Rough figures, taken from calculations and perturbed at random

With approximate HSE06 hybrid DFT, we obtain for F on the O site next to interstitial O in ferroelectric orthorhombic HfO2 (remark: F_O–O_i(-1) has rearranged away from the named sites) a pairing energy (F_O[+] + O_i[2-] -> (F_O–O_i)[-], positive = bound) of 0.84 eV.